Within ML-r2SCAN+rVV10 shifted to the HSE06 gap, MgTeAs2 (space group I-42d) is found to have an ordinary refractive index at 589 nm of 3.88.
Within ML-r2SCAN shifted to the HSE06 gap, Na9SrTl3S6O26 (space group No. 157) is found to have an ordinary refractive index at 589 nm of 1.65.